# Properties predicted by machine learning for possibly hypothetical materials

SiS₂ (010) [Ibam]/MgSe₂ (100) [Pa-3] heterojunction by ML-r2SCAN+rVV10 with HSE06 band edges → barrier height for holes going from SiS₂ to MgSe₂ -1.2 eV
amorphous Ti-Ca-O-N (cation ratio Ti:Ca = 61:39, N/(N+O) = 0.29) by ML-r2SCAN+rVV10 (remark: a learned potential made the glass) → gravimetric density 3.6 g/cm³
GeO₂ [P4₂/mnm, no. 136], O-site Mn by ML-r2SCAN with HSE06 band edges (remark: further charges may be stable) → (+1/0) donor level above the valence band 2.6 eV
GaAlN2 [I-42d], Sc on Ga's site, in the growth that favours it most by ML-r2SCAN with HSE06 band edges (remark: further charges may be stable) → defect formation energy E^f for a mid-gap Fermi level 1.2 eV
VAg₃Sb₄Se₄S₆ [Pnna, no. 52], neutral Sb vacancy defect, Sb-rich by ML-r2SCAN+rVV10 → ΔE_f 1.9 eV
Mn₂FeO₆ [P-31m, no. 162] by ML-r2SCAN+U → electron band mass 2.0 m0
melt-quenched amorphous Nb₄₇B₄₆N₇ (at.%, ρ = 2.160 g/cm³) by ML-r²SCAN (remark: a learned potential made the glass) → ε_s 16
LaY₇AsP₇ [Fm-3m, no. 225] by ML-r²SCAN → unscreened plasma frequency 1.3 eV
Nb2Se3 on CdTe(001) by ML-r²SCAN → interfacial energy γ 0.6 J m-2
SrZr(GaO₃)₂ [R-3c, no. 167] by ML-r²SCAN → clamped-ion permittivity ε_∞ computed with the r2SCAN functional 3.5
BeO [P42/mnm], Pd on Be's site, in the growth that favours it most by ML-r2SCAN with HSE06 band edges (remark: further charges may be stable) → defect formation energy E^f for a mid-gap Fermi level 3.8 eV
WRh₃ on a BeTe (001) substrate by ML-r²SCAN → interfacial energy γ 1.1 J m-2
Mg₂ZnTe₃ [Cc, no. 9], Mg vacancy defect by ML-HSE (remark: further charges may be stable) → (0/-1) acceptor level above the valence band 0.8 eV
melt-quenched amorphous B₀.₇₅Zn₀.₂₅O₀.₆₅N₀.₄₉ by ML-r2SCAN+rVV10 (remark: a learned potential made the glass) → energy of formation -1.6 eV atom⁻¹
TlIrAs₂Se₆ [Cmc2₁, no. 36] by ML-r2SCAN, over all directions → electron band mass 0.5 m0
La₂₄In₇BO₄₈ [Cm, no. 8] by ML-r²SCAN → total (electronic + ionic) dielectric constant 18
melt-quenched amorphous TeO₂–ZrO₂–Al₂O₃ (55.9 mol% TeO₂, 32.4 mol% ZrO₂, 11.7 mol% Al₂O₃) by ML-r2SCAN with HSE06's shift (remark: a learned potential made the glass; this method failed a lab check) → predicted E_Tauc 3.9 eV
MgZn2TeSe2 [Cmc21], (110) surface by ML-r2SCAN+rVV10 → surface energy σ 0.5 J m-2
C₁₀H₁₇NO [P-1, no. 2], neutral O vacancy defect, O-rich by ML-r²SCAN → ΔE_f 3.2 eV
ScIr on a GaN (000-1) substrate by ML-r2SCAN with HSE06 band edges (remark: this method failed a lab check) → n-SBH 0.9 eV
Y₂ZnB₂ [Cmmm, no. 65] by ML-r²SCAN → formation energy from the elements -0.5 eV atom⁻¹
Hf₅Zr₅As₄ [P-3m1, no. 164], (10-14)-oriented surface by ML-r²SCAN → electron work function 3.6 eV
Tl (0001)/ML phosphorene contact by ML-r2SCAN+rVV10 with HSE06 band edges (remark: this method failed a lab check) → n-SBH 0.3 eV
YIn₂SbO₇ [Imma, no. 74] by ML-r2SCAN and HSE06 → total (electronic + ionic) dielectric constant 19
melt-quenched amorphous Al₁₇B₅₄N₃O₂₆ (at.%, ρ = 2.358 g/cm³) by ML-r2SCAN+rVV10 (remark: a learned potential made the glass) → E-modulus 207 GPa
HfZr6SiN4 [Imm2], neutral N vacancy, N-rich by ML-r²SCAN → ΔE_f 3.8 eV
melt-quenched amorphous SiO₂–SrO–Y₂O₃–Al₂O₃ (51.9 mol% SiO₂, 40 mol% SrO, 5.9 mol% Y₂O₃, 2.2 mol% Al₂O₃) by ML-r2SCAN+rVV10 (remark: a learned potential made the glass) → energy of formation -3.3 eV atom⁻¹
FeNb4S8 [R32] by ML-r2SCAN+rVV10 → unscreened plasma frequency 1.5 eV
NiBr₂ [R-3m, no. 166], Ni vacancy migration, ion charge: 2, path: the easiest by ML-r2SCAN+U+rVV10 on a learned potential's paths → migration energy ΔE_m 1.0 eV
melt-quenched amorphous Si₂₄Sb₁₅Se₁₃S₄₈ (at.%) by ML-HSE (remark: a learned potential made the glass) → predicted bandgap energy with band tails omitted 2.8 eV
Ag2CdSnTe3S [Cm], interstitial H by an ML model of the study of a defect (r2SCAN+rVV10, against HSE06's band edges) (remark: further charges may be stable) → energy of formation of the defect with the Fermi energy at the gap centre, in the growth limit that favours it 1.3 eV
Ge₄H₂₀Cl₄CoN₂O₄ [P-1, no. 2] by ML-r2SCAN+U+rVV10 → predicted electronic band gap 3.2 eV